Estimated by a model fitted to DFT

When a Pmmn Cu₃Ge(100)/Cmcm ScGe(010) junction is calculated with estimated r2SCAN+rVV10, the work of separation W_sep is 2 J/m^2. When a Pm3̄m TmAu(111)/P4/nmm ZrSiS(001) junction is calculated with estimated r2SCAN+rVV10, the work of separation W_sep is 1.62 J/m^2.